Estimates, from a fitted model

# ML-estimated linear thermal expansion coefficient [10⁻⁶/K]; ML-estimated fusion temperature [K]; ML-estimated incompressibility [GPa]
F₆LiScSr, 14.3 1158 59
H₄Zr, 12.6 1079 84
V₀.₉₉P₀.₀₁, 8.3 2188 161
BaLi0.98Tl0.02F2.8O0.1, 27.5 1197 72
As₂BiO₈Sm, 7.8 1450 114
MnS₈Zr₄ (space group P6₃/mmc), 11.8 1700 61
H₃NaO₅Se, 27.8 534 24.9
RbZr2ErO6, 7.1 2387 143
ClHoS₅Te₂, 17.1 816 26.6
Al₀.₃₈₆Ni₀.₉₁₆Ge₀.₆₅Pt₀.₀₄₆, 14.1 1237 147
Lu₄Mo₄Se₁₁, 10.2 1641 62
C₄Ga₄Ge, 8.5 1275 131
Ti₃Co₀.₄Sn₀.₆C₂, 9.6 2283 176
LaSi3, 12.5 1545 79
TiW₂, 5.5 2825 245
Ni₄O₃, 11.5 1691 179